Estimates for ideal, clean interfaces

With ML-estimated r2SCAN+rVV10, we obtain for Fm-3m CrN(100) on P63/mmc YCuO2(11-22) a work per unit area to separate the interface into two free surfaces of 1.92 J/m².
With ML-estimated r2SCAN+rVV10, we obtain for Co(0001) on ZnGa2O4(001) (spinel structure) (remark: this method failed a lab check: a work of adhesion's change between two substrates) a reversible work per unit area to separate the interface into two free surfaces of 1.41 J/m².
With ML-estimated r2SCAN+rVV10, we obtain for the orthorhombic NiB(111)/tetragonal Ta2Si(112) interface a work per unit area to separate the interface into two free surfaces of 4.16 J/m².
With ML-estimated r2SCAN+rVV10, we obtain for the cubic Mo(100)/rhombohedral PtCoO2(0001) interface a work per unit area to separate the interface into two free surfaces of 6.35 J/m².
Calculations on the hexagonal Ti3Al(20-21)/hexagonal V2AlC(0001) interface with ML-estimated r2SCAN+rVV10 yield a work per unit area to separate the interface into two free surfaces of 4.99 J/m².
Calculations on the cubic MgSc2S4(110)/orthorhombic NaMgF3(001) interface with ML-estimated r2SCAN+rVV10 yield a work per unit area to separate the interface into two free surfaces of 0.74 J/m².
Calculations on P63/mmc Ti(0001) on P63/mcm Nb5N6(0001) with ML-estimated r2SCAN+rVV10 yield a work per unit area to separate the interface into two free surfaces of 5.8 J/m².
Calculations on Zr(0001)/rock salt-structured VC(001) with ML-estimated r2SCAN+rVV10 (remark: this method has passed no lab check, and failed one on pairs that react) yield a reversible work per unit area to separate the interface into two free surfaces of 4.07 J/m².
Calculations on the tetragonal Nb5Si3(101)/tetragonal RbAgO(101) interface with ML-estimated r2SCAN+rVV10 (remark: this method failed a lab check: work of separation) yield a work per unit area to separate the interface into two free surfaces of 2.05 J/m².
With ML-estimated r2SCAN+rVV10, we obtain for the cubic ZrIr3(100)/cubic CeO2(111) interface (remark: this method failed a lab check: work of separation) a work per unit area to separate the interface into two free surfaces of 2.25 J/m².
With ML-estimated r2SCAN+rVV10, we obtain for the cubic Ag(110)/orthorhombic P(010) interface (remark: this method failed a lab check: work of separation) a work per unit area to separate the interface into two free surfaces of 1.02 J/m².
Calculations on the cubic V3Si(100)/cubic Li(100) interface with ML-estimated r2SCAN+rVV10 yield a work per unit area to separate the interface into two free surfaces of 2.04 J/m².